Within ML-r2SCAN+rVV10, Ni(111) bonded to Ga-ended Ti2GaC(0001) is found to have a film–substrate separation of 2.0 Å.

Cu3Au(111) bonded to MgB-ended MgB2(10−14) was studied in ML-r2SCAN+rVV10, where its film–substrate separation equals 1.6 Å.

Within ML-r2SCAN+rVV10, RuAl(110) bonded to La2SiO5(100) is found to have a film–substrate separation of 2.2 Å.

Pd(001) bonded to Ga-ended Ti2GaC(0001) was studied in ML-r2SCAN+rVV10, where its film–substrate separation equals 1.8 Å.

Within ML-r2SCAN+rVV10, Sn(100) bonded to HfSi(210) is found to have a film–substrate separation of 2.2 Å.

Au(001) on Ca-ended CaSnO3(010) (orthorhombic perovskite structure) was studied in ML-r2SCAN+rVV10, where its film–substrate separation equals 2.5 Å.

Within ML-r2SCAN+rVV10, Rh(001) bonded to B-ended HfB2(0001) is found to have a film–substrate separation of 1.8 Å.

Within ML-r2SCAN+rVV10, Fe(110) on TeO2(101) (paratellurite structure) is found to have a film–substrate separation of 1.5 Å.

Within ML-r2SCAN+rVV10, Ni(111) bonded to Co-ended CoSi(111) is found to have a film–substrate separation of 1.5 Å.

Within ML-r2SCAN+rVV10, Ga(010) bonded to TaN-ended Ta2N(−12−11) is found to have a film–substrate separation of 2.0 Å.

Within ML-r2SCAN+rVV10, V(110) bonded to Zr-ended ZrB2(0001) is found to have a film–substrate separation of 2.6 Å.

Ni(001) bonded to Al-ended Ti3AlC2(0001) was studied in ML-r2SCAN+rVV10, where its film–substrate separation equals 1.8 Å.